Output of a DFT surrogate for real and hypothetical materials

crystal & symmetry & system & method & remark & result \\
\hline
Ca (001)/ZnF$_2$ (110) interface & - & - & ML-r²SCAN+rVV10 with HSE06 band edges & - & n-type SBH 0.47 eV \\
K$_{12}$B$_4$Se$_3$S$_9$ & P$\bar{1}$ & - & ML-HSE06 hybrid DFT & - & optical dielectric constant 3.16 \\
KSbO$_3$/KNbO$_3$ heterojunction (substrate: CaHf$_{0.25}$Sn$_{0.75}$O$_3$(001)) & - & - & an ML model of a dielectric-dependent hybrid+SOC & this method failed a lab check & band offset CBM(KNbO$_3$) − CBM(KSbO$_3$) 1.74 eV \\
NaZnPO$_4$ & P2$_1$/c & native Na interstitial (Na$_{i}$), at the allowed chemical potentials that minimize its formation energy & ML-r²SCAN with HSE06 band edges & further charges may be stable & defect formation energy with E$_F$ halfway between the VBM and CBM -0.27 eV \\
lanthanum bismuth oxide La$_2$Bi$_4$O$_9$ & P$\bar{3}$c1 & (10$\bar{1}$3) surface plane & ML-r2SCAN meta-GGA & - & surface energy per unit area 0.40 J m-2 \\
Na3PO4 & Pmn21 & (110) surface & ML-r2SCAN meta-GGA & - & CO adsorption energy (r2SCAN) -0.42 eV \\
a-Se$_{70}$Sb$_{12}$S$_{11}$Al$_7$ & - & - & ML-r²SCAN+D3 & a learned potential made the glass & formation energy -0.11 eV atom⁻¹ \\
Cu$_2$SiO$_4$ & Pnma & (100) surface plane & ML-r²SCAN+U & - & surface energy per unit area 0.78 J m-2 \\